These calculated values have been blurred a little, so none is exact.

The approximate r2SCAN+rVV10 with HSE06 band edges functional places the CBO (HfPdSn − YAlO₃) for HfPdSn (110) [F4̄3m] deposited on yttrium orthoaluminate (001) [Pnma] at -2.58 eV.
Estimated CBO (Ge₂Sb₂Te₅ − Zr₃GeO₈) for P-3m1 Ge2Sb2Te5(0001) on I-42m Zr3GeO8(001) (approximate r2SCAN+rVV10 with HSE06 band edges): about -1.23 eV.
Based on approximate r2SCAN+rVV10 with HSE06 band edges, the CBO (BP − SnS₂) for boron phosphide (111)B [F4̄3m] deposited on tin disulfide (0001) [P3̄m1] is estimated at about 0.6 eV.
What does approximate r2SCAN+rVV10 with HSE06 band edges give for the CBO (Bi₂SiO₅ − YTaO₄) of bismuth metasilicate (100) [Cmc2₁] deposited on yttrium tantalate (001) [P2/c]? about -1.70 eV.
For Pnnm RuSb2(110) on F-43m ZnSe(110), we find the approximate r2SCAN+rVV10 with HSE06 band edges CBO (RuSb₂ − ZnSe) to be about -1.0 eV.
